ML-r²SCAN+U gives trigonal NiS₂O₆F₂ [P3̄, trigonal] a m_e* of 27 m0.